Output of a DFT surrogate for known or invented materials (not calculations).

With ML-r²SCAN, we obtain for TeO2-Nb2O5 glass (molar ratio 90.7:9.3) (remark: a learned potential made the glass) a total dielectric constant (electronic + ionic) of 26.0.
Calculations on the FeF2(001)/Si(111) heterointerface, coincidence cell 3 with ML-r2SCAN+rVV10 with HSE06 band edges yield a ΔE_v (FeF2 relative to Si) of -1.34 eV.
With ML-r2SCAN+rVV10, we obtain for In(101) on Ca-ended CaSnO3(010) (orthorhombic perovskite structure) (remark: this method failed a lab check) a separation work of 0.71 J/m^2.
Calculations on the ZrO2/crystalline Ti3Mo interface with ML-r²SCAN (remark: a learned potential made the glass; this method failed a lab check) yield an effective work function of 3.60 eV.
With ML-r2SCAN+U, we obtain for EuO6Ra2Sb (Fm-3m, #225) a bulk modulus of 134 GPa.
With ML-r2SCAN+U, we obtain for the Co–In exchange defect in CoInLaO5 (R-3, #148) (charge: 0) an energy required to interchange two atoms on nearby lattice sites of 0.97 eV.
With ML-r²SCAN, we obtain for CoO6PtSc2 (P-1, #2) a bulk modulus of 185 GPa.
Calculations on the SiO2/Ni3Au interface with ML-r²SCAN (remark: a learned potential made the glass) yield a work of separation with slabs frozen at the interface geometry of 0.29 J/m^2.
With ML-HSE, we obtain for IrPtSbSe4 (I4_1/a, #88) an estimated band-gap energy of 0.34 eV.
Calculations on amorphous As17Te70Ga13 with ML-HSE (remark: a learned potential made the glass) yield an estimated electronic band gap ignoring tail states of 1.28 eV.
Calculations on ZnO-In2O3-ZrO2 glass (molar ratio 78.2:11.7:10.1) with ML-r2SCAN+rVV10 (remark: a learned potential made the glass) yield a Young's modulus E of 99 GPa.
Calculations on CaHCl(001) with a TiN(100) overlayer with ML-r2SCAN+rVV10 with HSE06 band edges (remark: this method failed a lab check) yield an n-type SBH of 0.49 eV.
Calculations on Sn4As3 on N-terminated diamond(110) with ML-r²SCAN yield an interfacial energy of 4.99 J/m^2.
With ML-r2SCAN with HSE06's shift, we obtain for Si0.97Al0.03O0.54N0.96 glass (remark: a learned potential made the glass; this method failed a lab check) an estimated optical band gap E_g from the Tauc plot of 4.94 eV.
With ML-r²SCAN, we obtain for La6O12Pd (R-3, #148) an effective hole mass of 7.2 m_0.
With ML-r2SCAN+rVV10, we obtain for a Rb2S(110)/HgCdO2(100) junction (remark: this method failed a lab check) an ideal work of separation (W_sep) of 0.67 J/m^2.